Machine-learning estimates, not calculations

* Fdd2 Ba3P4(010) on R-3m RbLaO2(0001): surrogate r2SCAN+rVV10 work of separation per unit area 0.25 J/m²
* P-62m Pd2Si(10-10) on P3121 BeF2(10-11): surrogate r2SCAN+rVV10 (remark: this method failed a lab check: work of separation) work of separation per unit area 0.51 J/m²